monoclinic Y8Sn3BiTe4 (space group Cm, #8); ML-HSE; estimated band gap: 0.0 eV